According to ML-DFT-r2SCAN, AlCu₇O₁₂ in Im3̄, #204 has an average linear thermal expansion coefficient at room temperature of 8.0 ppm/K.
At the ML-r²SCAN+U level, FeMgO₁₄P₄V in P1, #1 shows an average linear thermal expansion coefficient at room temperature of 5.0 ppm/K.
At the ML-r²SCAN, quasi-harmonic to first order level, Al₂MgTe in Pmmn, #59 shows a r²SCAN orientation-averaged coefficient of linear thermal expansion at room temperature of 18.2 ppm/K.
According to ML-r²SCAN, quasi-harmonic to first order, V4BIr2Pt4 in P42/mnm has a r²SCAN orientation-averaged coefficient of linear thermal expansion at room temperature of 8.1 ppm/K.
According to ML-r²SCAN+rVV10, As₃RbSn₃ in Pnma, #62 has an average linear thermal expansion coefficient at room temperature of 14.7 ppm/K.
According to ML-r²SCAN, quasi-harmonic to first order, Ge₂Hf₆Ni in P6̄2m, #189 has a r²SCAN orientation-averaged coefficient of linear thermal expansion at room temperature of 8.4 ppm/K.
At the ML-DFT-r2SCAN level, Mn in P2/m, #10 shows an average linear thermal expansion coefficient at room temperature of 16.8 ppm/K.
At the ML-r²SCAN+rVV10, quasi-harmonic to first order level, Hf₅P₂Te₄ in R3̄m, #166 shows a r²SCAN orientation-averaged coefficient of linear thermal expansion at room temperature of 10.2 ppm/K.